# Properties predicted by machine learning for known or invented materials

At the ML-HSE06 + SOC level, the HgTe/GaSb heterojunction on a (001) In$_{0.1875}$Al$_{0.8125}$Sb substrate (remark: this method failed a lab check) shows a hole barrier from HgTe into GaSb of -0.12 eV.
According to ML-HSE06 + SOC, Al0.25Ga0.75As0.5P0.5/Si on GaAs(110) (remark: this method failed a lab check) has a hole barrier from Al$_{0.25}$Ga$_{0.75}$As$_{0.5}$P$_{0.5}$ into Si of -0.20 eV.
At the ML-HSE06 + SOC level, AlAs0.875P0.125/Hg0.0625Zn0.5Cd0.4375S on Ge(001) (remark: this method failed a lab check) shows a hole barrier from AlAs$_{0.875}$P$_{0.125}$ into Hg$_{0.0625}$Zn$_{0.5}$Cd$_{0.4375}$S of 0.95 eV.
According to ML-HSE06 + SOC, In0.4375Al0.375Ga0.1875As/In0.0625Ga0.9375As0.8125P0.1875 on GaAs(001) (remark: this method failed a lab check) has a hole barrier from In$_{0.4375}$Al$_{0.375}$Ga$_{0.1875}$As into In$_{0.0625}$Ga$_{0.9375}$As$_{0.8125}$P$_{0.1875}$ of 0.00 eV.
At the ML-HSE06 + SOC level, In0.375Al0.1875Ga0.4375Sb/Hg0.625Zn0.375S on GaAs(001) (remark: this method failed a lab check) shows a hole barrier from In$_{0.375}$Al$_{0.1875}$Ga$_{0.4375}$Sb into Hg$_{0.625}$Zn$_{0.375}$S of 1.84 eV.
According to ML-HSE06 + SOC, the InAlAs (In fraction 0.625)/GaAsSb (Sb fraction 0.4375) heterojunction on a (110) InAs substrate (remark: this method failed a lab check) has a hole barrier from In$_{0.625}$Al$_{0.375}$As into GaAs$_{0.5625}$Sb$_{0.4375}$ of -0.53 eV.
According to ML-HSE06 + SOC, the In$_{0.1875}$Al$_{0.625}$Ga$_{0.1875}$As/In$_{0.8125}$Ga$_{0.1875}$As$_{0.4375}$P$_{0.5625}$ heterojunction on a (001) AlAs substrate (remark: this method failed a lab check) has a hole barrier from In$_{0.1875}$Al$_{0.625}$Ga$_{0.1875}$As into In$_{0.8125}$Ga$_{0.1875}$As$_{0.4375}$P$_{0.5625}$ of -0.22 eV.
According to ML-HSE06 + SOC, the GaAs/Al$_{0.625}$Ga$_{0.375}$As$_{0.4375}$Sb$_{0.5625}$ heterojunction on a (001) In$_{0.0625}$Al$_{0.9375}$As substrate (remark: this method failed a lab check) has a hole barrier from GaAs into Al$_{0.625}$Ga$_{0.375}$As$_{0.4375}$Sb$_{0.5625}$ of -0.39 eV.
According to ML-HSE06 + SOC, the ZnMgS (Zn fraction 0.1875)/AlAsSb (Sb fraction 0.8125) heterojunction on a (001) InP substrate (remark: this method failed a lab check) has a hole barrier from Zn$_{0.1875}$Mg$_{0.8125}$S into AlAs$_{0.1875}$Sb$_{0.8125}$ of -2.35 eV.
According to ML-HSE06 + SOC, the InP/GaAsSb (Sb fraction 0.1875) heterojunction on a (001) InP substrate (remark: this method failed a lab check) has a hole barrier from InP into GaAs$_{0.8125}$Sb$_{0.1875}$ of -0.71 eV.
According to ML-HSE06 + SOC, the MgS/AlAsSb (Sb fraction 0.75) heterojunction on a (001) InAs substrate (remark: this method failed a lab check) has a hole barrier from MgS into AlAs$_{0.25}$Sb$_{0.75}$ of -2.20 eV.
At the ML-HSE06 + SOC level, the CdSeTe (Te fraction 0.25)/InAs$_{0.5625}$P$_{0.1875}$Sb$_{0.25}$ heterojunction on a (110) GaSb substrate (remark: this method failed a lab check) shows a hole barrier from CdSe$_{0.75}$Te$_{0.25}$ into InAs$_{0.5625}$P$_{0.1875}$Sb$_{0.25}$ of -0.67 eV.
According to ML-HSE06 + SOC, In0.0625Al0.625Ga0.3125As/In0.5Al0.25Ga0.25As0.3125P0.6875 on Al0.25Ga0.75As(001) (remark: this method failed a lab check) has a hole barrier from In$_{0.0625}$Al$_{0.625}$Ga$_{0.3125}$As into In$_{0.5}$Al$_{0.25}$Ga$_{0.25}$As$_{0.3125}$P$_{0.6875}$ of 0.08 eV.
According to ML-HSE06 + SOC, the In$_{0.3125}$Ga$_{0.6875}$As$_{0.4375}$P$_{0.5625}$/GaPSb (Sb fraction 0.5) heterojunction on a (110) AlAs$_{0.625}$Sb$_{0.375}$ substrate (remark: this method failed a lab check) has a hole barrier from In$_{0.3125}$Ga$_{0.6875}$As$_{0.4375}$P$_{0.5625}$ into GaP$_{0.5}$Sb$_{0.5}$ of -0.37 eV.
According to ML-HSE06 + SOC, the HgMgS (Hg fraction 0.4375)/ZnMgSe (Zn fraction 0.3125) heterojunction on a (001) In$_{0.25}$Al$_{0.75}$As substrate (remark: this method failed a lab check) has a hole barrier from Hg$_{0.4375}$Mg$_{0.5625}$S into Zn$_{0.3125}$Mg$_{0.6875}$Se of -0.14 eV.
At the ML-HSE06 + SOC level, the Cd$_{0.4375}$Mg$_{0.5625}$S$_{0.25}$Se$_{0.75}$/In$_{0.4375}$Al$_{0.5625}$As$_{0.625}$P$_{0.375}$ heterojunction on a (001) InP substrate (remark: this method failed a lab check) shows a hole barrier from Cd$_{0.4375}$Mg$_{0.5625}$S$_{0.25}$Se$_{0.75}$ into In$_{0.4375}$Al$_{0.5625}$As$_{0.625}$P$_{0.375}$ of -1.11 eV.